Estimates, from a fitted model

# ML-estimated atomic volume [Å³]; ML-estimated Debye θ [kelvin]; ML-estimated thermal conductivity κ [W/(m K)]
KCuSi₂ 27, 278, 3.6
TiTl2Si3O9 14.0, 412, 1.7
AgLa₃GeS₇ 23, 282, 1.0
BaY₂Ge₃O₁₀ 14.4, 399, 2.1
orthorhombic H₉OC₅Br₃N (Pnma, no. 62) 12.6, 200, 1.3
SrHfAs₂ 24, 282, 3.3
KTeNi₀.₀₈Au₀.₉₂ 30, 147, 0.9
Y₆CoBr₁₀ 30, 183, 0.8